Neural-network predictions.

Crystal, Method, Remark, Result
R-3m KErTe2(10-11) on F-43m CdTe(100), ML-r2SCAN+rVV10 with HSE06 band edges, 4f levels left out, valence band lineup (KErTe2 measured from CdTe) -0.1 eV
"P-1 Ca2V2O7(100) on P42/m PdS(110), fit 2", ML-r2SCAN+rVV10 with HSE06 band edges, -, valence band lineup (Ca2V2O7 measured from PdS) -2.4 eV
"rhombohedral CuAlO2(01-12)/rhombohedral CdCN2(01-12) interface, fit 3", ML-r2SCAN+rVV10 with HSE06 band edges, -, valence band lineup (CuAlO2 measured from CdCN2) 0.6 eV
tetragonal CdGeAs2(101)/cubic PbS(100) interface, ML-r2SCAN+rVV10 with HSE06 band edges, -, valence band lineup (CdGeAs2 measured from PbS) 0.0 eV
I41/a BaMoO4(001) on I-42m Ag2BaGeS4(100), ML-r2SCAN+rVV10 with HSE06 band edges, -, valence band lineup (BaMoO4 measured from Ag2BaGeS4) -3.2 eV
"orthorhombic Ba2ZnSb2(010)/tetragonal SrMoO4(101) interface, fit 2", ML-r2SCAN+rVV10 with HSE06 band edges, -, valence band lineup (Ba2ZnSb2 measured from SrMoO4) 4.6 eV
Amm2 BaTiO3(100) on Pm-3m LaAlO3(110), ML-r2SCAN+rVV10 with HSE06 band edges, -, valence band lineup (BaTiO3 measured from LaAlO3) 0.3 eV
cubic LiCl(100)/cubic Ar(110) interface, ML-r2SCAN+rVV10 with HSE06 band edges, -, valence band lineup (LiCl measured from Ar) 3.2 eV
cubic KMgF3(110)/orthorhombic Zn2SnO4(100) [spinel (110)] interface, ML-r2SCAN+rVV10 with HSE06 band edges, -, valence band lineup (KMgF3 measured from Zn2SnO4) -3.6 eV
Pnma BaCl2(001) on Fm-3m TmN(100), ML-r2SCAN+rVV10 with HSE06 band edges, 4f levels left out, valence band lineup (BaCl2 measured from TmN) -3.6 eV
"trigonal MgI2(0001)/cubic Li2Te(111) interface, fit 2", ML-r2SCAN+rVV10 with HSE06 band edges, -, valence band lineup (MgI2 measured from Li2Te) -2.4 eV
rhombohedral NaInSe2(10-14)/tetragonal SnO(001) interface, ML-r2SCAN+rVV10 with HSE06 band edges, -, valence band lineup (NaInSe2 measured from SnO) -1.1 eV